# Machine-learning estimates (not first-principles results)

When Pt5Ge6 (space group C2/m) is calculated with ML-r²SCAN, the cohesive energy with spin-orbit coupling is 4.77 eV/atom.

We ran ML-r²SCAN+U on La2BiSnO6 (space group P21/c) and found that its elastic constant (C66) is 52.3 GPa.

We ran ML-HSE on Re incorporated on the O sublattice in BaSr2O3 (space group P-3m1) (remark: further charges may be stable) and found that its transition level below conduction band (0/-1) is 0.81 eV.

When Y3La2Ga (space group P4/mmm) is calculated with ML-r²SCAN, the sunlight absorbed by an opaque piece is 39.3 %.